Machine-learning estimates, not calculations

We ran estimated HSE06 hybrid DFT on a defect pair of Zr replacing Hf and Co at an interstitial site in polar orthorhombic hafnia [Pca2_1] (remark: shallow levels aren't counted) and found that its transition level above valence band (+1/0) is 4.34 eV. We ran estimated HSE06 hybrid DFT on a defect pair of Ca replacing Al and K replacing Al in α-aluminum oxide (remark: shallow levels aren't counted) and found that its transition level above valence band (+1/0) is 0.76 eV. When a defect pair of Ba replacing Zr and N replacing O in m-zirconium dioxide is calculated with ML-estimated HSE06 hybrid DFT (remark: shallow levels aren't counted), the transition level above valence band (0/-1) is 2.24 eV. When a defect pair of Sc replacing Ga and a native N interstitial in α-gallium nitride is calculated with ML-estimated HSE06 hybrid DFT (remark: shallow levels aren't counted), the transition level above valence band (+1/0) is 1.69 eV. We ran ML-predicted HSE06 hybrid DFT on a defect pair of Hf replacing Ga and Na replacing Ga in monoclinic gallium(III) oxide (remark: shallow levels aren't counted) and found that its transition level above valence band (+2/+1) is 0.28 eV. We ran estimated HSE06 hybrid DFT on a defect pair of Ge replacing Si and Mn at an interstitial site in 3C-silicon carbide [F-43m] (remark: shallow levels aren't counted) and found that its transition level above valence band (+1/0) is 1.74 eV. We ran estimated HSE06 hybrid DFT on Re on La's site next to a vacancy of La in hexagonal La2O3 [P-3m1] (remark: shallow levels aren't counted) and found that its transition level above valence band (-4/-5) is 5.04 eV. When Mo on Ga's site next to Te on As's site in zinc-blende GaAs [F-43m] is calculated with ML-predicted HSE06 hybrid DFT (remark: shallow levels aren't counted), the transition level above valence band (+1/0) is 0.76 eV. We ran ML-HSE06 hybrid DFT on a defect pair of substitutional Be and substitutional Ga in diamond cubic silicon (remark: shallow levels aren't counted) and found that its transition level above valence band (-1/-2) is 0.48 eV.